Crystal  Method  Free energy of segregation to grain boundaries [eV]
silver containing dissolved zirconium at 500 kelvin  ML-DFT (r2SCAN)  -0.16
iridium containing dissolved tellurium at 800 kelvin  ML-DFT (r2SCAN)  -1.31
H in Ni at 800 K  ML-DFT (r2SCAN)  -0.27
Ga in Cu at 500 K  ML-DFT (r2SCAN)  -0.23
platinum containing dissolved aluminum at 700 kelvin  ML-DFT (r2SCAN)  0.00
platinum containing dissolved cobalt at 650 kelvin  ML-DFT (r2SCAN)  0.05
Hf in Cu at 450 K  ML-DFT (r2SCAN)  -0.87
iridium containing dissolved tellurium at 750 kelvin  ML-DFT (r2SCAN)  -1.31
silver containing dissolved chlorine at 400 kelvin  ML-DFT (r2SCAN)  -0.54
cobalt containing dissolved platinum at 500 kelvin  ML-DFT (r2SCAN)  -0.31
P in Ti at 800 K  ML-DFT (r2SCAN)  -0.66
silver containing dissolved zirconium at 900 kelvin  ML-DFT (r2SCAN)  -0.12
ruthenium containing dissolved rhodium at 800 kelvin  ML-DFT (r2SCAN)  -0.18
titanium containing dissolved potassium at 700 kelvin  ML-DFT (r2SCAN)  -0.50
Ta in Rh at 400 K  ML-DFT (r2SCAN)  -0.20
Re in Cu at 500 K  ML-DFT (r2SCAN)  -0.26